This document contains no calculations or measurements, only machine-learned estimates of what each named method would give. Some random noise has been added.

[ML-r2SCAN] The relaxed interfacial work of separation for the NiAl(110)/Mo2C(111) stack with F at 6.1 atoms per nm² between the layers (remark: not checked against measurements) is 0.65 J m-2.
Evaluating the relaxed work of separation (cost per unit area of detaching the film, with the impurity on the more favourable face) for the Pt(001)/Re-terminated ReB2(0001) junction incorporating 6.9 atoms/nm² of C (remark: not checked against measurements) with ML-r2SCAN gives about 3.8 J m-2.
Within ML-r2SCAN, the relaxed work of separation (cost per unit area of detaching the film, with the impurity on the more favourable face) for a layer of Au(111) on a substrate of KCl(001) with S at a coverage of 0.75 ML sandwiched between them (remark: not checked against measurements) comes to 0.1 J m-2.
Property: separation energy per unit area (after relaxation, impurity kept on the side that minimizes the energy); system: the W(110)/α-cristobalite-type SiO2(101) boundary decorated with a sheet density of 3.7e14 Cl atoms per cm² (remark: this method failed a lab check: a work of adhesion's change between two substrates); ML-r²SCAN+rVV10 value: about 0.5 J m-2.
Our ML-r²SCAN+rVV10 estimate of the relaxed work of separation (impurity left on the energetically preferred surface) for the Al(001)/TaSi2(11-21) interface with 0.13 ML of O (remark: this method has passed no lab check, and failed one on pairs that react) is 2.00 J m-2.
Within ML-r²SCAN+rVV10, the relaxed adhesion energy (work per area to split the interface, minimized over which surface keeps the impurity) for C54-type TiSi2(001) coated with Sb(0001), with 7.3e14 atoms/cm² of O at the boundary (remark: this method has passed no lab check, and failed one on pairs that react) comes to 0.6 J m-2.
ML-r2SCAN | NiAl(110) bonded to ZrC(001) with 0.42 ML of O in between (remark: not checked against measurements) | interfacial work of separation (both surfaces relaxed, impurity retained by the one that binds it more strongly) | 0.5 J m-2
The ML-r2SCAN prediction for the interfacial work of separation (both surfaces relaxed, impurity retained by the one that binds it more strongly) of VN(110) covered first with a sheet density of 1.1e15 S atoms per cm² and then with Cu(001) (remark: not checked against measurements) is about 1.5 J m-2.
For a layer of Sn(100) on a substrate of V-terminated V2AlC(0001) with 12.2 H atoms per square nanometre sandwiched between them (remark: not checked against measurements), the film-substrate work of separation (including relaxation, with the impurity remaining on the surface where it is more stable) expected from ML-r2SCAN is about 0.40 J m-2.
When Cu(001) on Mo2C(111) with a sheet density of 6.1e14 F atoms per cm² where the two meet (remark: not checked against measurements) is treated with ML-r2SCAN, the work of separation is 0.6 J m-2.
Method: ML-r²SCAN+rVV10; property: relaxed work of separation (cost per unit area of detaching the film, with the impurity on the more favourable face); structure: Na(110) on Sc2O3(110) with H impurities at 1.2e15 cm⁻² where the two meet (remark: this method failed a lab check: a work of adhesion's change between two substrates); value: 1.0 J m-2.
With ML-r²SCAN+rVV10, the separation energy per unit area (after relaxation, impurity kept on the side that minimizes the energy) for Mo(110)/Nb2O5(111) with 0.21 ML of O between film and substrate (remark: this method failed a lab check: a work of adhesion's change between two substrates) is about 1.3 J m-2.
At the ML-r2SCAN level, the work of separation after relaxation for the Ca(001)/ScB2(10-11) interface after the addition of O at a dose of 2.4e14 cm^-2 (remark: not checked against measurements) is 1.6 J m-2.
According to ML-r2SCAN, the interfacial work of separation (both surfaces relaxed, impurity retained by the one that binds it more strongly) for Ti-terminated Ti2AlC(0001) coated with Pb(001), with Mg at 1.62 monolayer coverage at the boundary (remark: not checked against measurements) equals 1.19 J m-2.
For reference, the ML-r²SCAN+rVV10 work of separation after relaxation for W(110) on NbC(110) with 0.83 ML of F between them (remark: this method has passed no lab check, and failed one on pairs that react) is about 1.73 J m-2.
Based on ML-r2SCAN, the impurity-modified work of separation for Ti-terminated Ti3SiC2(0001) coated with Rh(111), with 1.2e15 H atoms per square centimetre at the boundary (remark: not checked against measurements) is estimated at 2.5 J m-2.
The relaxed separation energy per unit area that ML-r2SCAN assigns to K(110) on TiAl-terminated Ti3AlC(001) with F at 7.2 atoms per nm² between them (remark: not checked against measurements) is 0.4 J m-2.
The value we adopt for the ML-r²SCAN+rVV10 relaxed work of adhesion of an interface holding B impurities at 2.5e14 cm⁻² between Ir(001) and IrO2(110) (remark: this method has passed no lab check, and failed one on pairs that react) is 2.47 J m-2.
